compound  space group  case  functional  κ_lat without phonon-isotope scattering [W/(m K)]
Zn7Si7IrRuCl42F6  I222  300 K  ML-r2SCAN  0.5
CrPbRuO6  P4_2nm  300 K  ML-r2SCAN+U  10